Estimates for ideal, clean interfaces

[ML-r2SCAN+rVV10] Mg(10-10) (P63/mmc)/YPt2(111) (Fd-3m) stack: separation work = 3.01 J m-2
[ML-r2SCAN+rVV10] 4H SiC(0001)B on R-3m NaRhO2(0001): separation work = 1.85 J m-2
[ML-r2SCAN+rVV10] Fm-3m Th(111) on P-3m1 ZrS2(0001) (remark: this method failed a lab check: work of separation): separation work = 2.46 J m-2
[ML-r2SCAN+rVV10] V(100) (Im-3m)/InSb(110) (F-43m) stack (remark: this method failed a lab check: work of separation): separation work = 2.28 J m-2
[ML-r2SCAN+rVV10] TaRu(111) (P4/mmm)/ZrGeTe4(010) (Cmc21) stack (remark: this method failed a lab check: work of separation): separation work = 1.94 J m-2
[ML-r2SCAN+rVV10] MgAu(110) (Pm-3m)/LaLuO3(100) (Pnma) stack (remark: this method failed a lab check: work of separation): separation work = 1.4 J m-2
[ML-r2SCAN+rVV10] Rb2Te(111) (Fm-3m)/AlGaN2(010) (Pmc21) [wurtzite (10-10)] stack: separation work = 0.79 J m-2
[ML-r2SCAN+rVV10] P-3m1 Sb2Te(0001) on P63/mmc NiSb(10-11): separation work = 1.14 J m-2
[ML-r2SCAN+rVV10] NbTe2(10-1) (C2/m)/TiRu(110) (Pm-3m) stack: separation work = 1.9 J m-2
[ML-r2SCAN+rVV10] Ni2B(211) (I4/mcm)/W(100) (Pm-3n) stack: separation work = 5.36 J m-2
[ML-r2SCAN+rVV10] Ru2Si(001) (Pnma)/CaNb2O4(010) (Pbcm) stack (remark: this method failed a lab check: work of separation): separation work = 1.43 J m-2
[ML-r2SCAN+rVV10] LaH2(111) (Fm-3m)/Ti3O(0001) (P-31c) stack: separation work = 2.21 J m-2
[ML-r2SCAN+rVV10] Ti3Al(10-10) (P63/mmc)/Ag3Sn(021) (Pmmn) stack: separation work = 3.04 J m-2
[ML-r2SCAN+rVV10] NiSi(001) (Pnma)/HoMg(110) (Pm-3m) stack: separation work = 3.16 J m-2
[ML-r2SCAN+rVV10] V3S(101) (I-42m)/AuSn(10-10) (P63/mmc) stack: separation work = 2.3 J m-2
[ML-r2SCAN+rVV10] Ti3B4(001) (Immm)/Nb2GaC(10-10) (P63/mmc) stack: separation work = 3.59 J m-2